Estimated by a model fitted to DFT

* LaRh₂(111) deposited on PrHg(111): ML-estimated r2SCAN+rVV10 W_sep 3.19 J m⁻²
* SrMoO₄(001) deposited on Cu₂ZnGeS₄(001): ML-estimated r2SCAN+rVV10 W_sep 0.59 J m⁻²
* LaS(100) deposited on Cu(110): ML-estimated r2SCAN+rVV10 W_sep 1.69 J m⁻²
* Ti₃AlN(110) deposited on Cu₆Sn₅(001): ML-estimated r2SCAN+rVV10 W_sep 3.38 J m⁻²
* Tc(0001) deposited on hexagonal ZnS(0001)B: ML-estimated r2SCAN+rVV10 (remark: this method failed a lab check: work of separation) W_sep 2.36 J m⁻²
* P63/mmc LiNbO2(0001) on I-42d SiO2(101): ML-estimated r2SCAN+rVV10 W_sep 1.52 J m⁻²
* Fd-3m MgAl2O4(110) on P213 ZrOS(110): ML-estimated r2SCAN+rVV10 W_sep 1.9 J m⁻²
* CoGa(110) deposited on AlAsO₄(101̄2): ML-estimated r2SCAN+rVV10 (remark: this method failed a lab check: work of separation) W_sep 1.93 J m⁻²
* Y₂C(101̄4) deposited on La₃TaO₇(001): ML-estimated r2SCAN+rVV10 (remark: this method failed a lab check: work of separation) W_sep 2.13 J m⁻²
* Pnma YScO3(001) on F-43m SiGe(110): ML-estimated r2SCAN+rVV10 W_sep 2.07 J m⁻²
* Cd(0001)/α-cristobalite-structured SiO₂(111) interface: ML-estimated r2SCAN+rVV10 (remark: this method failed a lab check: a work of adhesion's change between two substrates) W_sep 0.38 J m⁻²
* TaNi₂(001) deposited on hexagonal CdS(112̄0): ML-estimated r2SCAN+rVV10 (remark: this method failed a lab check: work of separation) W_sep 2.09 J m⁻²